Read every value below as a machine-learned estimate of what the stated method would give, not as a calculation or measurement. Some random noise has been added.

Question: For an extra vanadium atom between lattice sites bound to a vacancy with one As on neighbouring lattice sites in silicon (remark: all defects neutral), what is the binding energy of the added interstitial in ML-predicted HSE06? Answer: about 3.2 eV.
In the ML-predicted r2SCAN description of TiN(001) deposited over C at a coverage of 0.19 ML on polar orthorhombic hafnia-type HfO2(100) (remark: not checked against measurements), the relaxed interfacial work of separation is 1.1 J/m².
The table lists the ML-predicted HSE06 pair binding energy (energy of the isolated neutral defects minus that of the neutral pair) for the 1NN complex of an interstitial Mn atom with an interstitial N atom in SnO2 as about 3.76 eV.
System: the Ca(001)/rhenium diboride-type ReB2(11-20) interface with 8.9 F atoms per square nanometre (remark: this method has passed no lab check, and failed one on pairs that react); functional: ML-predicted r2SCAN+rVV10; work of separation: 2.77 J/m2.
For the neutral-pair binding energy for the first-neighbour pair formed by one Se atom in place of a host Ge atom and Hf on a host lattice site in Ge, the ML-predicted HSE06 value is 1.9 eV.
For the relaxed adhesion energy (work per area to split the interface, minimized over which surface keeps the impurity) for AgMg(110) on fluorite-type CoSi2(111) with 4.9e14 atoms/cm² of N where the two meet (remark: not checked against measurements), the ML-predicted r2SCAN value is 2.1 J/m2.
The table lists the ML-predicted HSE06 binding energy (cost of moving the two defects far apart, all species neutral) for the Ba-on-Ge substitution immediately neighbouring Ba on the Si sublattice in SiGe as 2.30 eV.
Method: ML-predicted HSE06; property: neutral-pair binding energy; structure: a defect pair in SiGe (F-43m) with Sr at a site normally held by Ge next to Ag substituting for Ge; value: 0.8 eV.
ML-predicted r2SCAN dopant segregation energy (best interface site relative to the semiconductor interior, negative if the interface is preferred) for C at an interstitial site at the SiGe(110) face beneath a layer of Y3Si5 (remark: an idealized interface): about -1.6 eV.
The entry for the Al(001)/TiSi2(001) (C49 structure) junction incorporating an amount of H equivalent to 1.00 ML (remark: not checked against measurements) records the ML-predicted r2SCAN work of separation (relaxed separated slabs minus the joined interface, per unit area, with the impurity on its preferred side) as 0.7 J/m2.
In ML-predicted HSE06, the pair stabilization energy (energy saved by combining two neutral defects into a neutral complex) associated with the centre in SiC (F-43m) resulting from the capture of a single Ru interstitial by the C vacancy is 5.43 eV.
Q: What is the ML-predicted r2SCAN work of separation after relaxation for Ru(0001)/delafossite-type PdCoO2(01-12) with Mg at a coverage of 1/4 ML between film and substrate (remark: not checked against measurements)? A: 1.40 J/m2.
The pair binding energy that ML-predicted HSE06 assigns to the 1NN complex of a vacant S site with interstitial Ni in bulk 2H-MoS2 (remark: all defects neutral) is 1.2 eV.
Next is a layer of Nb(110) on a substrate of rock salt-type MgO(001) with an amount of S equivalent to 0.56 ML sandwiched between them (remark: not checked against measurements), where ML-predicted r2SCAN puts the relaxed separation energy per unit area at 0.34 J/m².
Note on a defect pair in Si (Fd-3m) with Mn at a site normally held by Si next to one Cd atom in place of a host Si atom: pair dissociation energy (energy needed to split the neutral pair into isolated neutral defects) with ML-predicted HSE06 is about 0.6 eV.
